Machine-learning estimates, not calculations

We ran ML-estimated r2SCAN+rVV10 on trigonal MgI2(0001) with a cubic CoSi2(111) overlayer (remark: this method failed a lab check: work of separation) and found that its interfacial work of separation is 0.34 J/m^2. We ran ML-estimated r2SCAN+rVV10 on tetragonal SrWO4(112) with a rhombohedral RbHoS2(0001) overlayer and found that its interfacial work of separation is 0.33 J/m^2. We ran ML-estimated r2SCAN+rVV10 on P-421c Pd4Se(001) on R32 Ni3Se2(10-11) and found that its interfacial work of separation is 2.03 J/m^2. When cubic Bi12SiO20(110) with a tetragonal Ti5Se4(110) overlayer is calculated with ML-estimated r2SCAN+rVV10 (remark: this method failed a lab check: work of separation), the interfacial work of separation is 1.37 J/m^2. When Ni(111) on top of rhombohedral trifluoride-type AlF3(01−12) is calculated with ML-estimated r2SCAN+rVV10 (remark: this method failed a lab check: a work of adhesion's change between two substrates), the interfacial work of separation is 0.43 J/m^2. We ran ML-estimated r2SCAN+rVV10 on cubic MgAg(110) with a cubic PrH2(111) overlayer and found that its interfacial work of separation is 1.25 J/m^2. We ran ML-estimated r2SCAN+rVV10 on tetragonal W2B(211) with a cubic Co2MnGa(100) overlayer and found that its interfacial work of separation is 5.21 J/m^2. When hexagonal ScTe(10-11) with a cubic Au(100) overlayer is calculated with ML-estimated r2SCAN+rVV10, the interfacial work of separation is 2.58 J/m^2. When hexagonal ZnS(10-10) [4H polytype] with a tetragonal Ag2ZnSnS4(110) overlayer is calculated with ML-estimated r2SCAN+rVV10, the interfacial work of separation is 0.62 J/m^2. We ran ML-estimated r2SCAN+rVV10 on cubic PbF2(110) with a cubic BaMoO3(100) overlayer (remark: this method failed a lab check: work of separation) and found that its interfacial work of separation is 1.3 J/m^2. We ran ML-estimated r2SCAN+rVV10 on Ta(110) on top of Hf-terminated aluminium diboride-type HfB2(0001) (remark: this method has passed no lab check, and failed one on pairs that react) and found that its interfacial work of separation is 4.96 J/m^2.